# Output of a DFT surrogate (not simulated directly)

Calculations on the Ga-Pt-Cu-Mg compound GaPtCuMg [F-43m, #216] with ML-DFT-r2SCAN yield a formation energy of -0.51 eV/atom.
With ML-DFT-r2SCAN, we obtain for Ba3Ag3AsP2 [I-4m2, #119] a formation energy of -0.84 eV/atom.